This document contains no calculations or measurements, only machine-learned estimates of what each named method would give. Some random noise has been added.

For the Ni(111)/LiTaO₃(112̄0) (lithium niobate type) junction incorporating a sheet density of 6.2e14 C atoms per cm² (remark: not checked against measurements), ML-estimated r2SCAN gives the relaxed work of separation as 0.8 J/m².
At the ML-estimated r2SCAN level, the dopant segregation energy (positive if the dopant prefers the semiconductor interior to every interface site) for Fe at an interstitial site where a-In₀.₈Nb₀.₂O₁.₇ meets Si(001) (remark: an idealized interface; a learned potential made the glass) is about -0.9 eV.
Method: ML-estimated HSE06; property: binding energy E_b (neutral defects, energy released on pairing); structure: Ba on Al's site next to interstitial Zn in theta-Al2O3 (C2/m); value: 5.7 eV.
For the relaxed adhesion energy (work per area to split the interface, minimized over which surface keeps the impurity) for a layer of Rh(001) on a substrate of ScPO₄(100) (zircon type) with O at 1/2 monolayer coverage sandwiched between them (remark: not checked against measurements), the ML-estimated r2SCAN value is about 0.3 J/m².
The predicted pairing energy for neutral defects (energy released on pairing) for Fe on Hf's site next to interstitial B in monoclinic HfO2 (P21/c), using ML-estimated HSE06, is 6.5 eV.
Density functional theory with ML-estimated HSE06 puts the pair binding energy for neutral pair from neutral constituents (positive means attraction) for the Sc-Cr pair (Sc_i–Cr_Ge) in zinc-blende Si0.5Ge0.5 (ordered arrangement of the alloy atoms) at 2.5 eV.
With the ML-estimated HSE06 functional, the attachment energy (one extra neutral interstitial joining a neutral cluster, positive if bound) for interstitial Cr trapped by a vacancy with one Ga on neighbouring lattice sites in diamond cubic Si works out to about 2.69 eV.
Method: ML-estimated r2SCAN; property: separation energy per unit area (after relaxation, impurity kept on the side that minimizes the energy); structure: K(110) on YB₆(111) (calcium hexaboride type) with an amount of S equivalent to 2.00 ML trapped beneath the film (remark: not checked against measurements); value: about 0.54 J/m².
According to ML-estimated r²SCAN+rVV10, the film-substrate work of separation (including relaxation, with the impurity remaining on the surface where it is more stable) for an interface holding Cl at a dose of 8.2e14 cm^-2 between Ag(111) and HfO₂(111) (baddeleyite structure) (remark: this method failed a lab check: a work of adhesion's change between two substrates) equals about 0.49 J/m².
ML-estimated HSE06 | a vacancy of O next to Ag on Ge's site in alpha-quartz GeO2 (P3121) | binding energy (neutral pair from neutral constituents, positive if bound) | about 3.89 eV
The binding energy (positive if they attract) (between neutral defects) obtained with ML-estimated HSE06 for substitutional Cd adjacent to the W interstitial in diamond cubic silicon is about 1.8 eV.
At the ML-estimated HSE06 level, the complex binding energy (isolated defects minus complex) for neutral defects for Sr on Ca's site next to interstitial Mo in CaF2 (Fm-3m) is 0.9 eV.
For the relaxed film-substrate work of separation of an interface holding H at a coverage of 0.75 ML between Ag(111) and TiN(110) (rock salt type) (remark: not checked against measurements), ML-estimated r2SCAN yields 0.7 J/m².
According to ML-estimated r²SCAN+rVV10, the relaxed separation work for Ir(111)/Ti-terminated Ti₂AlN(0001) (211 MAX type) with 9.3 atoms of S per square nanometre between film and substrate (remark: this method has passed no lab check, and failed one on pairs that react) equals about 0.95 J/m².
